## Tc₃H₂Br₁₄ (space group C2, monoclinic)
ML-r²SCAN+rVV10 shifted to the HSE06 gap results
direct absorption edge (α = 1 μm⁻¹): 1.17 eV

## GdK₃I₆ (space group C2, monoclinic)
ML-r²SCAN+rVV10 shifted to the HSE06 gap results
direct absorption edge (α = 1 μm⁻¹): 4.37 eV